{"compound": "MgMo3S4", "space_group": "P-1, no. 2", "system": "P_S center, in the growth that favours it most", "method": "ML-r2SCAN with HSE06 band edges", "remark": "further charges may be stable", "formation energy for E_F in the middle of the band gap [eV]": 0.83}
{"compound": "YCuSe2", "space_group": "Pnma", "system": "Cu vacancy, in the growth that favours it most", "method": "ML-r2SCAN with HSE06 band edges", "remark": "further charges may be stable", "formation energy for E_F in the middle of the band gap [eV]": -0.29}
{"compound": "K3Ac2YSb2Te2S8", "space_group": "R3, no. 146", "system": "F_S center, in the growth that favours it most", "method": "ML-r2SCAN with HSE06 band edges", "remark": "further charges may be stable", "formation energy for E_F in the middle of the band gap [eV]": 1.17}
{"compound": "gallium tantalate", "space_group": "P2/c, no. 13", "system": "Cl_O center, in the growth that favours it most", "method": "ML-r2SCAN with HSE06 band edges", "remark": "further charges may be stable", "formation energy for E_F in the middle of the band gap [eV]": 1.45}
{"compound": "ordered Ga0.25Al1.75O3", "space_group": "R-3, no. 148", "system": "F_i center", "method": "an ML model of the study of a defect (r2SCAN, against HSE06's band edges, with one trapped carrier's self-interaction removed)", "remark": "further charges may be stable", "defect formation energy at mid-gap under the most favorable growth conditions [eV]": 4.62}
{"compound": "ferroelectric perovskite cadmium titanate", "space_group": "Pna2_1, no. 33", "system": "H_i center", "method": "an ML model of the study of a defect (r2SCAN, against HSE06's band edges)", "remark": "further charges may be stable", "defect formation energy at mid-gap under the most favorable growth conditions [eV]": 0.12}
{"compound": "HfZn2Si3As2O13", "space_group": "R-3m, no. 166", "system": "F_O center", "method": "an ML model of the study of a defect (r2SCAN, against HSE06's band edges)", "remark": "further charges may be stable", "defect formation energy at mid-gap under the most favorable growth conditions [eV]": 1.09}
{"compound": "BaAgSeF", "space_group": "P4/nmm", "system": "As on Se's site, in the growth that favours it most", "method": "ML-r2SCAN with HSE06 band edges", "remark": "further charges may be stable", "formation energy for E_F in the middle of the band gap [eV]": 1.50}
{"compound": "ordered Mg0.75Hg0.25Te", "space_group": "P-43m, no. 215", "system": "Te_i center, in the growth that favours it most", "method": "ML-r2SCAN+rVV10 with HSE06 band edges", "remark": "further charges may be stable", "formation energy for E_F in the middle of the band gap [eV]": 1.69}
{"compound": "Ge4TePb6S18", "space_group": "C2, no. 5", "system": "Vac_Te center, in the growth that favours it most", "method": "ML-r2SCAN+rVV10 with HSE06 band edges", "remark": "further charges may be stable", "formation energy for E_F in the middle of the band gap [eV]": 0.74}
{"compound": "Zn4V2O9", "space_group": "P2_1, no. 4", "system": "F_O center, in the growth that favours it most", "method": "ML-r2SCAN with HSE06 band edges", "remark": "further charges may be stable", "formation energy for E_F in the middle of the band gap [eV]": -0.16}
{"compound": "Lu(SeO3)F", "space_group": "P2_1/m, no. 11", "system": "Y_i center, in the growth that favours it most", "method": "ML-r2SCAN with HSE06 band edges", "remark": "further charges may be stable", "formation energy for E_F in the middle of the band gap [eV]": 4.78}
{"compound": "KGaTi2O6", "space_group": "C2/c", "system": "Ga vacancy, in the growth that favours it most", "method": "ML-r2SCAN with HSE06 band edges", "remark": "further charges may be stable", "formation energy for E_F in the middle of the band gap [eV]": 3.54}
{"compound": "Li4UO5", "space_group": "I4/m, no. 87", "system": "vanadium atom occupying a U lattice site, in the growth that favours it most", "method": "ML-r2SCAN with HSE06 band edges", "remark": "further charges may be stable", "formation energy for E_F in the middle of the band gap [eV]": 1.60}
{"compound": "Sr3Si2As4", "space_group": "C2/c", "system": "C on As's site, in the growth that favours it most", "method": "ML-r2SCAN+rVV10 with HSE06 band edges", "remark": "further charges may be stable", "formation energy for E_F in the middle of the band gap [eV]": 2.69}
{"compound": "BeGaAl2GeN5", "space_group": "C222_1, no. 20", "system": "C_N center", "method": "an ML model of the study of a defect (r2SCAN, against HSE06's band edges)", "remark": "further charges may be stable", "defect formation energy at mid-gap under the most favorable growth conditions [eV]": 2.38}